Estimated by a model fitted to DFT

According to ML-estimated HSE06, a single Mg atom replacing In and F occupying one O site on neighbouring sites in InGaZnO4 (P2/m) (an ordered alloy) (remark: shallow levels aren't counted) has a thermodynamic +1/0 level above the valence band of 0.08 eV.
According to surrogate HSE06, iron substituting for aluminum beside substitutional cadmium on the aluminum sublattice in alpha-Al2O3 (remark: shallow levels aren't counted) has a -1/-2 charge-state transition energy above the VBM of 4.77 eV.
At the surrogate HSE06 level, a lithium atom occupying a silicon site next to a S_O substitution in alpha-quartz SiO2 (P3221) (remark: shallow levels aren't counted) shows a ε(+2/+1) above the valence band maximum of 2.67 eV.
At the ML-HSE06 level, the Hf_O-W_Hf complex in m-HfO2 (remark: shallow levels aren't counted) shows a 0/-1 ionization level above the VBM of 4.52 eV.
At the ML-estimated hybrid DFT (HSE06) level, Be on Si's site next to vanadium (V, which isn't a vacancy) on Si's site in 3C-SiC (F-43m) (remark: shallow levels aren't counted) shows an acceptor ionization energy (0/-) of 0.72 eV.
According to surrogate HSE06, the As_Hf-N_O complex in HfZrO4 (Pc) (an ordered alloy) (remark: shallow levels aren't counted) has a 0/-2 thermodynamic level (from VBM) of 3.89 eV.
At the ML-estimated HSE06 level, the Zr_Ga-Fe_i pair in β-Ga2O3 (remark: shallow levels aren't counted) shows a ε(+2/+1) − E_V of 3.22 eV.
At the surrogate HSE06 level, one Sr atom in place of a host Ga atom paired with interstitial Ga at nearest-neighbour distance in wurtzite GaN (remark: shallow levels aren't counted) shows a transition level above valence band (+2/0) of 2.92 eV.
According to ML-predicted HSE06, the Si_Zn substitutional defect adjacent to C substituting for Zn in wurtzite ZnO (remark: shallow levels aren't counted) has a thermodynamic charge transition level (+2/+1) from the valence band of 2.32 eV.
According to surrogate HSE06, Be on Si's site next to Sn on Si's site in beta-Si3N4 (P63/m) (remark: shallow levels aren't counted) has a ε(0/-1) referenced to the valence band edge of 0.81 eV.
According to estimated HSE06, the 1NN complex of an interstitial Na atom with a single Co interstitial in diamond cubic Si (remark: shallow levels aren't counted) has a +1/0 thermodynamic level (from VBM) of 1.02 eV.
According to ML-predicted HSE06, a nearest-neighbor pair of substitutional rhenium on the zirconium sublattice and arsenic in place of one zirconium atom in monoclinic ZrO2 (P21/c) (remark: shallow levels aren't counted) has an energy of the +3/+2 transition above the valence band top of 2.72 eV.
According to ML-estimated HSE06, Nb substituting for B next to one F atom in place of a host N atom in hexagonal BN (remark: shallow levels aren't counted) has a ε(-1/-2) − E_V of 5.13 eV.